Neural-network predictions for possibly hypothetical materials (not calculations)

| formula | method | remark | result |
|---|---|---|---|
| interface of In0.3125Al0.4375Ga0.25As with In0.375Al0.625As0.875P0.125 on a (001) GaAs substrate | ML-HSE06 with spin–orbit coupling | this method failed a lab check | valence band lineup (In0.3125Al0.4375Ga0.25As measured from In0.375Al0.625As0.875P0.125) 0.13 eV |
| Ga3Bi gate on a-SiO2 | ML-r²SCAN | a learned potential made the glass | work of separation W_sep without relaxation 0.07 J m-2 |